# A fitted model's guesses for materials that may not exist (not simulated directly)

ML-r²SCAN with HSE06 band edges predicts that substitutional Mo on the O site in magnesium orthovanadate (Mg<sub>3</sub>V<sub>2</sub>O<sub>8</sub>) (No. 166) (remark: further charges may be stable) has a (+/0) defect level above the top of the valence band of 3.8 eV.

ML-r²SCAN with HSE06 band edges gives antisite Fe on the Ba sublattice in dibarium ferrite (Ba<sub>2</sub>Fe<sub>2</sub>O<sub>5</sub>) (No. 12) (remark: further charges may be stable) a (+/0) defect level above the top of the valence band of 1.9 eV.

ML-r²SCAN with HSE06 band edges gives a missing Sr atom in strontium tantalum nitride Sr<sub>2</sub>TaN<sub>3</sub> (No. 36) (remark: further charges may be stable) a (+/0) defect level above the top of the valence band of 0.5 eV.

ML-r²SCAN+rVV10 with HSE06 band edges predicts that substitutional Sm on the Cd site in ZnCd<sub>2</sub>Te<sub>2</sub>Se (No. 36) (remark: further charges may be stable; 4f levels left out) has a (+/0) defect level above the top of the valence band of 1.8 eV.

ML-DD-RSH-CAM gives a missing O atom in SrSc<sub>2</sub>S<sub>4</sub>O<sub>12</sub> (No. 2) (remark: further charges may be stable) a (+/0) defect level above the top of the valence band of 3.8 eV.

ML-HSE06 gives substitutional Sb on the Ge site in aluminum germanide Al<sub>6</sub>Ge<sub>5</sub> (No. 167) (remark: further charges may be stable) a (+/0) defect level above the top of the valence band of 0.8 eV.

ML-HSE06 gives antisite O on the F sublattice in RaGaBO<sub>3</sub>F<sub>2</sub> (No. 176) (remark: further charges may be stable) a (+/0) defect level above the top of the valence band of 1.4 eV.

ML-DD-RSH-CAM gives a H interstitial in C<sub>7</sub>H<sub>6</sub>S<sub>4</sub> (No. 14) (remark: further charges may be stable) a (+/0) defect level above the top of the valence band of 1.4 eV.

ML-HSE06 predicts that N on Ge's site in BeGeN2 (Pna21) (remark: further charges may be stable) has a (+/0) defect level above the top of the valence band of 1.9 eV.

ML-r²SCAN with HSE06 band edges gives substitutional F on the Se site in magnesium thorium selenide MgThSe<sub>3</sub> (No. 63) (remark: further charges may be stable) a (+/0) defect level above the top of the valence band of 1.6 eV.

ML-DD-RSH-CAM gives a Si interstitial in dicalcium silicate (Ca<sub>2</sub>SiO<sub>4</sub>) (No. 62) (remark: further charges may be stable) a (+/0) defect level above the top of the valence band of 6.3 eV.

ML-HSE06 gives substitutional Au on the O site in WO<sub>8</sub>P<sub>2</sub> (No. 12) (remark: further charges may be stable) a (+/0) defect level above the top of the valence band of 2.2 eV.

ML-HSE06 gives a H interstitial defect in MoZnO<sub>3</sub>F<sub>2</sub> (No. 63) (remark: further charges may be stable) a (+/0) defect level above the top of the valence band of 3.6 eV.

ML-HSE06 gives a H interstitial defect in silver cadmium indium sulfide AgCd<sub>2</sub>InS<sub>4</sub> (No. 121) (remark: further charges may be stable) a (+/0) defect level above the top of the valence band of 1.7 eV.

ML-HSE06 gives N on O's site in GeSiO4 (P3121) (remark: further charges may be stable) a (+/0) defect level above the top of the valence band of 1.3 eV.

ML-HSE06 gives substitutional Al on the Zn site in ZnAg<sub>2</sub>SiS<sub>4</sub> (No. 31) (remark: further charges may be stable) a (+/0) defect level above the top of the valence band of 2.5 eV.